Machine-learning estimates for possibly hypothetical materials:

formula  space group  case  theory  result
Ca  Im-3m  dilute Co solute  ML-r2SCAN meta-GGA  heat of solution from its element 1.1 eV
NaGeIr4WAu8  Pmmm  (001) surface  ML-r2SCAN meta-GGA  work function 3.7 eV